Surrogate-model predictions for known or invented materials (not calculations)

When amorphous germanium-antimony-tellurium (17 at.% Ge, 20 at.% Sb and 63 at.% Te) is calculated with ML-r²SCAN+rVV10 (remark: a learned potential made the glass), the formation energy is 0.04 eV/atom.

When amorphous Zr55C45 oxide is calculated with ML-r²SCAN+rVV10 (remark: a learned potential made the glass), the formation energy is -3.02 eV/atom.

When amorphous germanium-tellurium-selenium-sulfur (11 at.% Ge, 21 at.% Te, 26 at.% Se and 42 at.% S) is calculated with ML-r²SCAN+rVV10 (remark: a learned potential made the glass), the formation energy is -0.01 eV/atom.

When a-Al33.5Sc8.9O45.5N12.1 is calculated with ML-r²SCAN+rVV10 (remark: a learned potential made the glass), the formation energy is -2.90 eV/atom.